Properties predicted by machine learning:

PtRe gate electrode on a-HfO₂ by ML-r2SCAN (remark: a learned potential made the glass; this method failed a lab check) → eWF 4.62 eV
Nb₃In gate electrode on a-ZrO₂ by ML-r2SCAN (remark: a learned potential made the glass; this method failed a lab check) → eWF 3.98 eV
crystalline Ir₃Ni gate electrode on a-HfO₂, with 4.5 interfacial O atoms per nm² by ML-r2SCAN (remark: a learned potential made the glass; this method failed a lab check) → eWF 5.55 eV
Cd3Au on amorphous Al2O3 by ML-r2SCAN (remark: a learned potential made the glass; this method failed a lab check) → eWF 3.96 eV
crystalline TcTaN₂ gate electrode on a-HfO₂, with 2 interfacial O atoms per nm² by ML-r2SCAN (remark: a learned potential made the glass; this method failed a lab check) → eWF 4.40 eV
W₃Cd gate electrode on a-Al₂O₃, with 4.5 interfacial O atoms per nm² by ML-r2SCAN (remark: a learned potential made the glass; this method failed a lab check) → eWF 4.59 eV
La₃Sr gate electrode on a-Al₂O₃ by ML-r2SCAN (remark: a learned potential made the glass; this method failed a lab check) → eWF 3.32 eV
GaZr gate electrode on a-ZrO₂ by ML-r2SCAN (remark: a learned potential made the glass; this method failed a lab check) → eWF 3.81 eV
WHf gate electrode on a-HfO₂ by ML-r2SCAN (remark: a learned potential made the glass; this method failed a lab check) → eWF 3.55 eV
AlY gate electrode on a-HfSiO₄ by ML-r2SCAN (remark: a learned potential made the glass; this method failed a lab check) → eWF 3.70 eV
MoCr gate electrode on a-SiO₂ by ML-r2SCAN (remark: a learned potential made the glass; this method failed a lab check) → eWF 3.99 eV
SrTl gate electrode on a-ZrO₂, with 4.5 interfacial O atoms per nm² by ML-r2SCAN (remark: a learned potential made the glass; this method failed a lab check) → eWF 3.75 eV
crystalline HfMoC2 on amorphous Al2O3 by ML-r2SCAN (remark: a learned potential made the glass; this method failed a lab check) → eWF 3.92 eV
Be₃Ta gate electrode on a-Al₂O₃, with 4.5 interfacial O atoms per nm² by ML-r2SCAN (remark: a learned potential made the glass; this method failed a lab check) → eWF 3.87 eV
crystalline NbWC2 on amorphous HfO2 by ML-r2SCAN (remark: a learned potential made the glass; this method failed a lab check) → eWF 4.17 eV
Mo₃Ni gate electrode on a-SiO₂ by ML-r2SCAN (remark: a learned potential made the glass; this method failed a lab check) → eWF 4.15 eV
crystalline TaZrC₂ gate electrode on a-ZrO₂ by ML-r2SCAN (remark: a learned potential made the glass; this method failed a lab check) → eWF 3.87 eV
HfMn gate electrode on a-HfSiO₄ by ML-r2SCAN (remark: a learned potential made the glass; this method failed a lab check) → eWF 3.92 eV
CrPb gate electrode on a-Al₂O₃ by ML-r2SCAN (remark: a learned potential made the glass; this method failed a lab check) → eWF 4.30 eV
largely disordered TiZr gate electrode on a-ZrO₂, with 4.5 interfacial O atoms per nm² by ML-r2SCAN (remark: a learned potential made the glass; this method failed a lab check) → eWF 3.54 eV
Fe₃Cr gate electrode on a-ZrO₂, with 4.5 interfacial O atoms per nm² by ML-r2SCAN (remark: a learned potential made the glass; this method failed a lab check) → eWF 4.48 eV
SbSr on amorphous Al2O3 by ML-r2SCAN (remark: a learned potential made the glass; this method failed a lab check) → eWF 3.49 eV
crystalline Ti3WC4 on amorphous ZrO2 by ML-r2SCAN (remark: a learned potential made the glass; this method failed a lab check) → eWF 4.13 eV
largely disordered Al3Lu on amorphous ZrO2 by ML-r2SCAN (remark: a learned potential made the glass; this method failed a lab check) → eWF 3.62 eV